Machine-learning estimates, not calculations

According to surrogate HSE06, Sn occupying one C site next to substitutional Ti on the Si site in 4H-SiC (space group P63mc) has an association energy for Sn_C(+1) + Ti_Si(0) → Sn_C–Ti_Si(+1) of 0.79 eV.

At the ML-HSE06 level, In replacing a Hf atom beside Cd in place of one Hf atom in monoclinic HfO2 shows a binding energy of the +1 complex of 0.67 eV.

According to surrogate HSE06, Sn at a site normally held by Al immediately neighbouring the S-on-O substitution in alpha-Al2O3 has a Fermi-level-dependent binding energy at the valence band's top of -1.45 eV.

According to ML-predicted HSE06, Y on Zr's site next to a vacancy of Zr in monoclinic ZrO2 (space group P21/c) has a pair binding energy (Y_Zr(-1) + v_Zr(-2) → Y_Zr–v_Zr(-3)) of 0.07 eV.